crystalline Ag3HfN4 on a-Al2O3 by ML-DFT-r2SCAN (remark: a learned potential made the glass; this method failed a lab check) => effective work function 4.17 eV